Surrogate-model predictions

According to ML-estimated HSE06, Cu at a site normally held by Mo and C substituting for S side by side in 2H-MoS2 (space group P63/mmc) has a binding energy of the neutral pair of 1.11 eV.
At the ML-predicted HSE06 level, substitutional W on the In site next to a single Li atom replacing In in zinc-blende InP shows a binding energy (positive if they attract) (between neutral defects) of 2.71 eV.
According to estimated HSE06, magnesium replacing an indium atom paired with a Ni_i interstitial in bixbyite In2O3 has a binding energy (positive if they attract) (Mg_In(-1) + Ni_i(+2) → Mg_In–Ni_i(+1)) of 1.41 eV.
According to ML-predicted HSE06, Si substituting for Ga next to a Cl_i interstitial in wurtzite GaN (remark: shallow levels aren't counted) has a transition level above valence band (+2/+1) of 1.83 eV.